Estimated by a model fitted to DFT

crystal & symmetry & system & method & result \\
\hline
HfO2 & Pca21 & iodine in place of one oxygen atom paired with substitutional lanthanum on the hafnium sublattice & ML-HSE06 & binding energy of the complex formed via I_O(+3) + La_Hf(-1) → I_O–La_Hf(+2) 1.05 eV \\
SiC & P63mc & Y migration by the vacancy mechanism, 4H, on C's site, paired with a vacancy of C, charge -2 & ML-r2SCAN & migration energy 4.66 eV \\